At the ML-DFT-r2SCAN level, Sc12GaIn3 (P4/mmm) (remark: probably metallic, and in good metals electrons carry most of the heat) shows a minimum phonon thermal conductivity of 0.797 W/m·K.

At the ML-DFT-r2SCAN level, Ca10ErFe4B4Au4 (R3m) shows an imaginary part of the dielectric constant due to interband transitions at 5 eV of 4.19.

At the ML-r2SCAN + spin-orbit coupling level, TiO(WO4) (Pnma) shows a valence-band spin-splitting coefficient α of 0.0000 eV Å.

At the ML-r2SCAN+U level, Pb2CrSbO6 (P21/m) (temperature: 300 K) shows a phonon frequency below which 50% of the heat is carried of 51.6 cm-1.

According to ML-DFT-r2SCAN, BaNa3Nb2In3Ge4S6 (Pbcm) has an energy offset between the first and second valence bands of 0.009 eV.

According to ML-DFT-r2SCAN, Ti8Cu5SiIr6 (P-31m) has an imaginary part of the dielectric constant due to interband transitions at 1.25 eV of 31.4.

According to ML-DFT-r2SCAN, Mo2Mn3Si (R-3m) has a bulk resistivity times mean free path along the axis where the product is largest of 25.5 ×10⁻¹⁶ Ω m².

According to ML-r2SCAN+rVV10, NbCo2Se2S4 (R3m) has a Pugh's ratio B/G of 1.90.

According to ML-r2SCAN + spin-orbit coupling, CsCeS6 (P21/c) has a spin splitting of the conduction band of 0.0 meV.

According to ML-r2SCAN+rVV10, Fr2BeGeTe2Se2 (C2/c) has a cell volume per atom of 36.2 Å3/atom.

At the ML-DFT-r2SCAN level, a V_{Si}[0] center in Sr2Au3Si5 (Ibam) (Si-rich chemical potentials) shows an E_f (unrelaxed) of 0.84 eV.

At the ML-r2SCAN+rVV10 level, LaYScBi3Sb2 (R3m) shows a DOS at the Fermi level (SOC included) of 0.130 per eV per atom.

At the ML-DFT-r2SCAN level, Ba6CaHf(BO3)6 (R-3) shows a ZPE of 84 meV/atom.

At the ML-DFT-r2SCAN level, LaSr2O4 (C2/c) shows a phonon free energy at 200 K of 27.2 meV/atom.

According to ML-DFT-r2SCAN, SnCuIn2 (P4/nmm) has an imaginary part of the dielectric constant due to interband transitions at 0.5 eV of 107.

According to ML-DFT-r2SCAN, NdGa6 (P4/nbm) has an imaginary part of the dielectric constant due to interband transitions at 5 eV of 6.48.

According to ML-r2SCAN+rVV10 shifted to the HSE06 gap, C4V2O4N2 (P21/c) has a photovoltaic efficiency limit of a 0.5 μm film from direct optical transitions of 21.1 %.

According to ML-DFT-r2SCAN, BaSr2GdB2Pd7 (P1) has a speed of longitudinal sound waves of 3.81 km s⁻¹.

At the ML-DFT-r2SCAN level, Li6Ca4P2Se5I6 (P-1) shows a Pugh's ratio B/G of 1.90.

According to ML-DFT-r2SCAN, a neutral Ge vacancy in PtGe2 (I4/mcm) (Ge-rich) has an E_f (unrelaxed) of 0.61 eV.

According to ML-r2SCAN+U, Cr2WS2O12 (Cm) has a phonon free energy at 298 K of 70 meV/atom.

At the ML-r2SCAN+rVV10 shifted to the HSE06 gap level, C16H12F3BaO3 (P-1) shows a refractive-index anisotropy at 589 nm of 0.34.

At the ML-DFT-r2SCAN level, Sc7Ag3Sb7AuS9 (P213) shows a ν of 0.316.

At the ML-DFT-r2SCAN level, La3Cu2 (Cmmm) shows an elastic constant C33 of 56 GPa.